PrFeC$_{2}$ (space group Amm2) was studied in ML-r2SCAN, quasi-harmonic to first order, where its mean linear thermal expansion coefficient at room temperature from r2SCAN equals 7 10⁻⁶/K.

A neutral vacant O site in Tc$_{8}$ONi$_{2}$ (space group C2/m) (O-rich) was studied in ML-r2SCAN, where its energy of formation equals 3.4 eV.

NaBr·B$_{2}$O (space group Cmcm) was studied in ML-r2SCAN, where its effective mass of holes equals 0.9 m_e.

SrSnSb$_{2}$(301) (space group Pnma) was studied in ML-r2SCAN+rVV10, where its vacuum work function equals 3.9 eV.

TiTl in contact with a-ZrO$_{2}$ was studied in ML-r2SCAN (remark: a learned potential made the glass), where its work of adhesion W$_{ad}$ for rigid separation equals 1.7 J/m2.

BaF$_{2}$(111)/Ru$_{7}$B$_{3}$(0001) was studied in ML-r2SCAN+rVV10 (remark: this method failed a lab check), where its work of separation (WoS) equals 1.0 J/m2.

Within ML-r2SCAN+U, HfTi$_{3}$Nb$_{6}$FeB$_{2}$O$_{27}$ (space group P4$_{1}$) is found to have a bulk modulus of 174 GPa.

amorphous SiCaMgO$_{x}$N$_{y}$ (Si:Ca:Mg = 72:17:11, O:N = 51:49) was studied in ML-r2SCAN+rVV10 (remark: a learned potential made the glass), where its density (d) equals 2.8 g/cc.